A fitted model's guesses for known or invented materials (not calculations).

Within ML-r2SCAN with HSE06 band edges, the ZnSe(110)–VB interface (remark: this method failed a lab check) is found to have an n-type barrier height of 0.6 eV. Within ML-r2SCAN with HSE06 band edges, the AlN(0001)–Ta$_{3}$B$_{4}$ interface (remark: this method failed a lab check) is found to have an n-type barrier height of 2.8 eV.